Estimates, from a fitted model

Each compound, then its ML-estimated stiffness coefficient C12 [GPa]
NaBr0.06Cl0.94O3 (P213), 15
AgSi2, 58
Ta0.16Mo0.84, 160
Zn3Fe, 80
SrMgNi2H8, 30
Rb2PtBr6, 10
Er2Zr2O7, 100
CdH1.5F0.5, 29
Nb0.7Mo0.3, 150
Sr0.982Ca0.018O2H2, 29
KBaF3, 23
Ni12As5, 140
Mn2.83Fe0.17O4 (I41/amd), 110
LaFe0.78Zr1.22, 30
Rb3AgPb3Br10, 12
Zr0.85Hf0.15N0.91, 120
Rb2ZrSi3S9, 14
Dy2Li5TlP2O12, 58
TbVS4 (I41/amd), 23
KCaF3, 23
Hf3P4, 61
LaTeClO3, 35
Fe0.51Mn0.49, 90
MnNiSn, 68